None of the values below was calculated or measured; each is a machine-learned estimate of what the named method would yield. Some random noise has been added.

In ML-predicted HSE06 hybrid DFT, the binding energy (positive if they attract) (between neutral defects) associated with the Ni(Ga)-Sn(In) complex in CuAu-I ordered In₀.₅Ga₀.₅As (ordered arrangement of the alloy atoms) is about 0.0 eV.
Property: pair binding energy (positive means attraction) for neutral pair from neutral constituents; system: a pair made of a W interstitial defect and a Nb substitutional in Ge; ML-predicted HSE06 hybrid DFT value: 1.9 eV.
For F incorporated on the Ge sublattice neighboring a Ge vacancy in zinc-blende SiGe (compositionally ordered alloy), we find the ML-predicted HSE06 hybrid DFT binding energy of the complex (positive means attraction) for neutral pair from neutral constituents to be 1.94 eV.
Q: What is the ML-predicted HSE06 hybrid DFT binding energy (positive if they attract) (between neutral defects) for Fe on Si's site next to Hf on Si's site in diamond cubic Si (Fd-3m)? A: about 1.6 eV.
For the complex binding energy (neutral pair from neutral constituents, positive if bound) of F on Ge's site next to W on Ge's site in diamond-cubic Ge (Fd-3m), ML-predicted HSE06 hybrid DFT yields 2.2 eV.
Modelling Bi on Si's site next to Sr on Si's site in zinc-blende SiGe (F-43m, an ordered alloy) with ML-predicted HSE06 hybrid DFT, one finds that the E_bind (isolated defects minus complex) for neutral defects is 1.78 eV.
For the relaxed film-substrate work of separation of wurtzite-structured ZnO (10-10) covered first with an amount of hydrogen equivalent to 0.56 ML and then with Cu (001) (remark: this method failed a lab check: a work of adhesion's change between two substrates), ML-predicted r²SCAN+rVV10 yields about 1.3 J m-2.
